Machine-learning estimates for real and hypothetical materials (not calculations)

Q: What does ML-r2SCAN meta-GGA give for trigonal Al15TcC8 (P3m1)?
A: The plasma frequency is 2.1 eV.

Task: estimate the ML-r2SCAN meta-GGA result for tetragonal CuVPd2 (P4/mmm).
Answer: plasma frequency 3.9 eV

Q: What does ML-r2SCAN meta-GGA give for orthorhombic Mo2Sc7MgN10 (Pca21)?
A: The plasma frequency is 1.8 eV.

Task: estimate the ML-r2SCAN meta-GGA result for rhombohedral IrCo3Hf4 (R-3m).
Answer: plasma frequency 3.6 eV

Q: What does ML-r2SCAN meta-GGA give for MgTiB4 (P6/mmm)?
A: The plasma energy in r2SCAN is 4.5 eV.

Task: estimate the ML-r2SCAN meta-GGA result for trigonal Zn3Y (P-31m).
Answer: plasma frequency 4.2 eV

Q: What does ML-r2SCAN meta-GGA give for tetragonal Al9Pt2Mg (I41/amd)?
A: The plasma frequency is 3.4 eV.

Q: What does ML-r2SCAN+rVV10 give for trigonal TaCoSe5 (P3m1)?
A: The plasma frequency is 2.5 eV.